# Output of a DFT surrogate for possibly hypothetical materials

We ran ML-r²SCAN with HSE06 band edges on a Pd vacancy defect (v_Pd) in rhombohedral yttrium magnesium palladium oxide Y2MgPdO6 in R-3 (remark: further charges may be stable) and found that its (+1/0) thermodynamic transition level above the valence band edge is 1.2 eV.

When an O vacancy defect (v_O) in tetragonal bismuth oxyfluoride (BiOF) in P4/nmm is calculated with ML-r²SCAN with HSE06 band edges (remark: further charges may be stable), the (+1/0) thermodynamic transition level above the valence band edge is 3.1 eV.

We ran ML-HSE06 hybrid DFT on a Si vacancy defect (v_Si) in tetragonal Be1 Ga2 N4 Si1 in I-42m (remark: further charges may be stable) and found that its (+1/0) thermodynamic transition level above the valence band edge is 2.2 eV.

We ran ML-HSE06 hybrid DFT on Mg on Sc's site in Sc7BN8 in Cm (remark: further charges may be stable) and found that its (+1/0) thermodynamic transition level above the valence band edge is 0.0 eV.

When In substituting for Cd (In_Cd) in tetragonal Cd2 P4 Si1 Sn1 in I-4 is calculated with ML-HSE06 hybrid DFT (remark: further charges may be stable), the (+1/0) thermodynamic transition level above the valence band edge is 1.9 eV.

We ran ML-DD-RSH-CAM on H in an interstitial position (H_i) in sulvanite-type copper tantalum telluride (remark: further charges may be stable) and found that its (+1/0) thermodynamic transition level above the valence band edge is 0.5 eV.

When F substituting for Se (F_Se) in monoclinic S5 Se1 Sr6 in C2/m is calculated with ML-HSE06 hybrid DFT (remark: further charges may be stable), the (+1/0) thermodynamic transition level above the valence band edge is 3.3 eV.

When F substituting for O (F_O) in triclinic B16 H16 O5 S1 in P-1 is calculated with ML-r²SCAN+rVV10 with HSE06 band edges (remark: further charges may be stable), the (+1/0) thermodynamic transition level above the valence band edge is 2.4 eV.

When Sr substituting for Gd (Sr_Gd) in monoclinic gadolinium titanium oxide Gd4Ti3O12 in P21/c is calculated with ML-HSE06 hybrid DFT (remark: further charges may be stable), the (+1/0) thermodynamic transition level above the valence band edge is 0.5 eV.

When F substituting for S (F_S) in rhombohedral hafnium disulfide (HfS2) in R-3m is calculated with ML-DD-RSH-CAM (remark: further charges may be stable), the (+1/0) thermodynamic transition level above the valence band edge is 2.0 eV.

We ran ML-r²SCAN with HSE06 band edges on Cl substituting for O (Cl_O) in orthorhombic magnesium selenite (MgSeO3) in Pnma (remark: further charges may be stable) and found that its (+1/0) thermodynamic transition level above the valence band edge is 2.9 eV.

We ran ML-r²SCAN+rVV10 with HSE06 band edges on Sb on Ge's site in BaCu2GeSe4 in P3121 (remark: further charges may be stable) and found that its (+1/0) thermodynamic transition level above the valence band edge is 0.9 eV.

We ran ML-HSE06 hybrid DFT on a Ti-on-Al antisite (Ti_Al) in orthorhombic calcium aluminum titanium oxide Ca2Al2Ti2O9 in Pbcn (remark: further charges may be stable) and found that its (+1/0) thermodynamic transition level above the valence band edge is 4.3 eV.

When an As interstitial (As_i) in rhombohedral rubidium silver arsenide Rb3Ag3As2 in R-3m is calculated with ML-HSE06 hybrid DFT (remark: further charges may be stable), the (+1/0) thermodynamic transition level above the valence band edge is 0.3 eV.

We ran ML-DD-RSH-CAM on F on S's site in CaLaGa3S7 in P21 (remark: further charges may be stable) and found that its (+1/0) thermodynamic transition level above the valence band edge is 2.8 eV.

We ran ML-r²SCAN with HSE06 band edges on Si substituting for Bi (Si_Bi) in orthorhombic As1 Bi1 Te3 in Pnma (remark: further charges may be stable) and found that its (+1/0) thermodynamic transition level above the valence band edge is 0.5 eV.